Neural-network predictions (not simulated directly).

[ML-r²SCAN+rVV10] BaSr5S6 (C2/m): upper limit of the phonon spectrum = 288 1/cm
[ML-r2SCAN] RbTeF5 (Pnma): upper limit of the phonon spectrum = 620 1/cm
[ML-r2SCAN] LiBaPO4 (P21/m): upper limit of the phonon spectrum = 1107 1/cm
[ML-r2SCAN] TaCu3Te2S2 (Cmm2): upper limit of the phonon spectrum = 413 1/cm
[ML-r²SCAN+U] Al3Fe3B4Mo2O18 (Pnn2): upper limit of the phonon spectrum = 1324 1/cm
[ML-r2SCAN] GaPdBr4 (C2/c): upper limit of the phonon spectrum = 282 1/cm
[ML-r²SCAN+rVV10] Y5AgSe8 (F-43m): upper limit of the phonon spectrum = 243 1/cm
[ML-r2SCAN] TiB2 (C2/m): upper limit of the phonon spectrum = 924 1/cm
[ML-r²SCAN+rVV10] ordered CuIn0.5Ga0.5Te2 (I-42m): upper limit of the phonon spectrum = 216 1/cm
[ML-r2SCAN] UCu3Cs2S5 (P-42m): upper limit of the phonon spectrum = 347 1/cm
[ML-r2SCAN] Mg3GeO5 (P21/m): upper limit of the phonon spectrum = 858 1/cm
[ML-r²SCAN+U] Zn2Si3VO8 (Fddd): upper limit of the phonon spectrum = 1124 1/cm